A neutral titanium vacancy (V_{Ti}) in Ga₃Ti in Pm3̄m (titanium chemical potential at its upper limit) was studied in ML-r2SCAN meta-GGA, where its defect formation energy equals 0.90 eV.
A neutral aluminum vacancy (V_{Al}) in AlAuSc in P6₃/mmc (aluminum chemical potential at its upper limit) was studied in ML-r2SCAN meta-GGA, where its defect formation energy equals 1.85 eV.
Within ML-r2SCAN meta-GGA, a neutral germanium vacancy (V_{Ge}) in AuGe in P6₃/mmc (germanium chemical potential at its upper limit) is found to have a defect formation energy of 0.31 eV.
A neutral O vacancy in Ga5O6 in C2/m (O-rich) was studied in ML-r2SCAN meta-GGA, where its defect formation energy equals 4.09 eV.
Within ML-r2SCAN meta-GGA, a neutral cobalt vacancy (V_{Co}) in AlCo₂Sc in Fm3̄m (cobalt chemical potential at its upper limit) is found to have a defect formation energy of 0.94 eV.
A neutral oxygen vacancy (V_{O}) in Ge₂O₆Si in Pnma (oxygen chemical potential at its upper limit) was studied in ML-r2SCAN meta-GGA, where its defect formation energy equals 4.47 eV.
A neutral oxygen vacancy (V_{O}) in SrAl₂O₄ (strontium monoaluminate) in P2₁/m (oxygen chemical potential at its upper limit) was studied in ML-r2SCAN meta-GGA, where its defect formation energy equals 7.15 eV.
A neutral lead vacancy (V_{Pb}) in Pb₂₁Se₄Te₄₀W₁₁ in P1 (lead chemical potential at its upper limit) was studied in ML-r2SCAN meta-GGA, where its defect formation energy equals 0.29 eV.